The ML-estimated work function of PdNiO₂ is on the order of 5.36 eV.